We used a machine-learned model to estimate what the named method would give for every value below; these are not calculations or measurements. Some random noise has been added.

The ML-predicted r2SCAN prediction for the relaxed interfacial work of separation of Co(0001) in contact with Al-ended γ-LiAlO2-type LiAlO2(101) across an interface containing H at 0.25 monolayer coverage (remark: not checked against measurements) is 1.4 J/m2.
Applied to a film of NiAl(110) on fluorite-type CoSi2(111) with 7.2 atoms/nm² of Cl at the interface (remark: this method has passed no lab check, and failed one on pairs that react), ML-predicted r2SCAN+rVV10 gives the separation energy per unit area (after relaxation, impurity kept on the side that minimizes the energy) as 0.3 J/m2.
For reference, the ML-predicted r2SCAN+rVV10 relaxed separation work for an overlayer of K(110) on Ta-ended TaN(0001) (tungsten carbide structure) with Cl impurities at 6.7e14 cm⁻² at the buried interface (remark: this method has passed no lab check, and failed one on pairs that react) is 0.7 J/m2.
Applied to the Ga(010)/rock salt-type NaF(001) interface with a sheet density of 2.9e14 Ti atoms per cm² (remark: this method failed a lab check: a work of adhesion's change between two substrates), ML-predicted r2SCAN+rVV10 gives the film-substrate work of separation (including relaxation, with the impurity remaining on the surface where it is more stable) as 0.5 J/m².
We report the ML-predicted r2SCAN relaxed separation work for an overlayer of Zn(0001) on V-ended V3Si(111) (A15 structure) with 13.2 B atoms per square nanometre at the buried interface (remark: not checked against measurements) as 1.7 J/m².
Applied to AgMg(110) bonded to baddeleyite-type ZrO2(111) with Cl at 10.8 atoms per nm² in between (remark: this method failed a lab check: a work of adhesion's change between two substrates), ML-predicted r2SCAN+rVV10 gives the work of adhesion (energy per area to part the interface into relaxed surfaces, leaving the impurity where the energy is lower) as 0.5 J/m².
